Calculated results with some random noise added

m-HfO$_2$, N$_{\mathrm{O}}$-Si$_{\mathrm{Hf}}$ associate | approximate hybrid DFT (HSE06) (remark: some electrons of N_O–Si_Hf(-2) may be the host's own) | transition level above valence band (-1/-2) 5.16 eV
alpha-Al2O3 (R-3c), Ge on Al's site next to La on Al's site | approximate hybrid DFT (HSE06) | transition level above valence band (+3/+2) 0.16 eV
4H-CSi, Al$_{\mathrm{Si}}$-Mg$_{\mathrm{Si}}$ associate | approximate hybrid DFT (HSE06) | transition level above valence band (-2/-3) 1.94 eV